Values estimated by a neural network (not first-principles results):

At the ML-DFT-r2SCAN level, IrSbTe4 (P21, No. 4) shows a static dielectric constant κ of 27.
According to ML-DFT-r2SCAN, the (231) surface of AuRh3La6 (Amm2, No. 38) has a work function of 2.7 eV.
At the ML-r2SCAN+D3 level, amorphous Ge23Se59S18 (remark: a learned potential made the glass) shows a predicted Eg (without band tails) of 1.9 eV.
At the ML-DFT-r2SCAN level, ReHf2 (Cmcm, No. 63) shows a G of 81 GPa.